According to ML-r2SCAN, InSi4B2Pt14 (P-3c1) has a plasma energy of 3.43 eV.

At the ML-r²SCAN with HSE06's shift level, amorphous Hf–La–Ba–O (22.4 at.% Hf, 8.4 at.% La, 5.9 at.% Ba and 63.3 at.% O) (remark: a learned potential made the glass; this method failed a lab check) shows a predicted optical band gap (Tauc) of 5.44 eV.

According to ML-r2SCAN, tungsten in aluminum at 550 K has a ΔG_seg at grain boundaries of -0.36 eV.

According to ML-r²SCAN with HSE06 band edges, a Te self-interstitial in chalcopyrite silver gallium telluride (in the growth that favours it most) (remark: further charges may be stable) has a midgap formation energy of 1.95 eV.